We used a machine-learned model to estimate what the named method would give for every value below; these are not calculations or measurements. Some random noise has been added.

ML-predicted HSE06 puts the binding energy (energy released when two neutral defects form a neutral pair) for the nearest-neighbour configuration of Pt occupying one Si site and In occupying one Si site in SiGe (F-43m) at 0.6 eV.
When a single Co interstitial at the Nb/Ge(001) interface (remark: an idealized interface) is treated with ML-predicted r2SCAN, the segregation energy (best interface site versus semiconductor bulk, negative values favour pile-up) is -2.4 eV.
Q: What is the ML-predicted r2SCAN work of separation (relaxed, with the impurity staying on whichever surface gives the lower energy) for K(110) on TiAl-ended Ti3AlC(001) (antiperovskite structure) with C at an areal density of 8.7 nm^-2 where the two meet (remark: not checked against measurements)? A: 0.5 J/m2.
Evaluating the pair stabilization energy (energy saved by combining two neutral defects into a neutral complex) for zinc-blende GaP containing interstitial S and an extra Al atom between lattice sites as nearest neighbours with ML-predicted HSE06 gives 1.61 eV.
